Surrogate-model predictions

compound; case; theory; remark; thermodynamic charge transition level (0/-1) from the valence band [eV]
4H-SiC; substitutional Al on the Si site and Li at a site normally held by Si on neighbouring sites; ML-predicted HSE06; shallow levels aren't counted; 0.56